Learned estimates of DFT results for known or invented materials:

When InCrSeF$_2$ (space group P4/mmm) is calculated with ML-HSE06, the predicted band gap is 0.00 eV.

We ran ML-r2SCAN on Zr$_5$Bi$_2$ (space group C2/c) and found that its predicted band gap is 0.00 eV.

When MnSiN$_2$ (space group I$\bar{4}$2d) is calculated with ML-r2SCAN, the static dielectric constant is 10.6.

When Be$_3$MgSe$_4$ (space group I$\bar{4}$2m) is calculated with ML-r2SCAN, the shear modulus is 39.3 GPa.

When the (0 0 1) surface of Sr$_2$SeO$_3$ (space group P2$_1$/c) is calculated with ML-r2SCAN, the ionization potential is 4.29 eV.

When C$_4$H$_{16}$B$_5$NO$_{11}$ (space group P1) is calculated with ML-r2SCAN+rVV10, the mean electron effective mass is 0.83 electron masses.

When Rb2Hf2CuAgTe6 (space group P63) is calculated with ML-r2SCAN+rVV10, the formation energy is -0.87 eV per atom.

When the (1 1 0) surface of Li$_4$Cd$_5$Cu$_6$Ge$_{15}$S$_{40}$ (space group Fdd2) is calculated with ML-r2SCAN+rVV10, the ionization potential is 5.42 eV.

When α-K$_2$TaF$_7$ is calculated with ML-r2SCAN, the bulk modulus is 28.1 GPa.

We ran ML-r2SCAN on the (1 2 1) surface of Ti$_3$Ga$_8$Fe$_3$ (space group Ibam) and found that its surface energy is 1.35 J/m².

When amorphous Al-Te-Sb (43 at.% Te and 6 at.% Sb, balance Al) is calculated with ML-r2SCAN+rVV10 (remark: a learned potential made the glass), the Young's modulus is 41.8 GPa.

We ran ML-r2SCAN on ZrSi$_{26}$C$_{27}$ (space group F$\bar{4}$3m) and found that its mean electron effective mass is 0.35 electron masses.

When the (1 0 0) surface of GaTi$_2$VO$_8$ (space group Cmce) (from the bulk band edges) is calculated with ML-r2SCAN, the ionization potential is 7.69 eV.

We ran ML-r2SCAN on Dy$_2$Ni$_{12}$As$_7$ (space group P$\bar{6}$) (remark: 4f levels left out) and found that its predicted band gap is 0.00 eV.

We ran ML-r2SCAN+rVV10 on Rb$_2$NaCaCl$_5$ (space group Cmcm) and found that its bulk modulus is 22.3 GPa.

We ran ML-r2SCAN and HSE06 on BaSrYO$_3$F (space group P1) and found that its static dielectric constant is 18.8.

We ran ML-r2SCAN on Ca$_3$MoO$_6$ (space group R$\bar{3}$) and found that its electronic permittivity by r2SCAN is 3.96.

We ran ML-r2SCAN on neutral $\mathrm{Va_{O}}$ in BaSrCe$_7$Bi$_7$O$_{18}$ (space group P$\bar{1}$) (O-rich growth conditions) and found that its formation energy is 4.84 eV.

We ran ML-r2SCAN and r2SCAN+rVV10 on SnBaS2 (space group Pmc21) and found that its electronic permittivity is 7.73.

When RhPd$_5$Li$_4$ (space group R$\bar{3}$m) is calculated with ML-r2SCAN, the predicted band gap is 0.00 eV.

When the (2 1 0) surface of SrCl$_2$ (space group Pnma) (from the bulk band edges) is calculated with ML-r2SCAN, the ionization potential is 7.52 eV.

When the (1 0 0) surface of FeCuS$_3$ (space group P2$_1$) is calculated with ML-r2SCAN+rVV10, the work function is 5.57 eV.

When P42/mnm MgF2(100) on R-3 YI3(0001) is calculated with ML-r2SCAN+rVV10 with HSE06 band edges, the valence offset (film less substrate) is -4.74 eV.

We ran ML-r2SCAN on neutral $\mathrm{Va_{N}}$ in ZnAl$_2$GeN$_4$ (space group I$\bar{4}$2m) (N-rich growth conditions) and found that its formation energy is 4.76 eV.